According to ML-r2SCAN, ThFeAsN (P4/nmm, tetragonal) (remark: without LO-TO splitting) has a top zone-centre optical mode of 561 cm^-1.
According to ML-r2SCANh, BaCdW₂O₂N₄ (Pc, monoclinic) (remark: without LO-TO splitting) has a top zone-centre optical mode of 1068 cm^-1.
According to ML-r2SCAN+rVV10, MnZnIn4Se2S6 (P-1) (remark: without LO-TO splitting) has a top zone-centre optical mode of 332 cm^-1.
According to ML-r2SCAN+rVV10, TbMn(CP)₆·4H₂O (Cmcm, orthorhombic) (remark: without LO-TO splitting) has a top zone-centre optical mode of 2991 cm^-1.
At the ML-HSE06 level, PbPo2O6 (Aea2) (remark: without LO-TO splitting) shows a top zone-centre optical mode of 683 cm^-1.
According to ML-r2SCAN, Y₁₂TiAlGaNi₇ (Immm, orthorhombic) (remark: without LO-TO splitting) has a top zone-centre optical mode of 225 cm^-1.
At the ML-r2SCAN+rVV10 level, AgZnGaTe₃ (Cm, monoclinic) (remark: without LO-TO splitting) shows a top zone-centre optical mode of 220 cm^-1.
According to ML-r2SCAN, Ta₃S₇Br (Cm, monoclinic) (remark: without LO-TO splitting) has a top zone-centre optical mode of 443 cm^-1.
At the ML-r2SCAN level, Ag₃Br₈ (P2₁/c, monoclinic) (remark: without LO-TO splitting) shows a top zone-centre optical mode of 227 cm^-1.
According to ML-r2SCAN+rVV10, Ag2ZnTiTe4 (I-4) (remark: without LO-TO splitting) has a top zone-centre optical mode of 257 cm^-1.
According to ML-r2SCAN, BeInAlSe₄ (I4̄, tetragonal) (remark: without LO-TO splitting) has a top zone-centre optical mode of 487 cm^-1.
According to ML-r2SCAN+rVV10, As₃GaSe₆ (R3m, rhombohedral) (remark: without LO-TO splitting) has a top zone-centre optical mode of 271 cm^-1.